ML-r2SCAN+rVV10 gives Rb9Tl3GaSiTe9 (C2/m) a hole mass of 5.2 m0.
ML-r2SCAN with hybrid band edges gives amorphous Sn0.9Sc0.1O1.95 on GaN (remark: a learned potential made the glass; this method failed a lab check) a CBO (insulator relative to the semiconductor) of -1.01 eV.
ML-r2SCAN+rVV10 predicts that amorphous TeS (atomic ratio Te:S = 52:48) (remark: a learned potential made the glass) has a formation energy of 0.14 eV atom⁻¹.
ML-r2SCAN+rVV10 gives bilayer TaTcTe4 (remark: this method failed a lab check) a work of adhesion of 0.346 J/m².
ML-r²SCAN predicts that the (001) face of strontium hafnium oxide SrHf2O5 (Amm2) has an ionization potential (IP) of 5.11 eV.
ML-r²SCAN gives amorphous SiO2/HfO2 with a mixed-oxide dipole layer (50% Gd, 50% Sc) (remark: a learned potential made the glass; this method failed a lab check; the HfO2 is largely crystalline) a Vth change of -0.297 V.
ML-r²SCAN gives Sc6WC4SBr2 (Pmma) a predicted band-gap energy of 0.00 eV.
ML-r2SCAN+U and HSE06 gives TiFe(CO3)2 (P-1) a static dielectric constant of 10.9.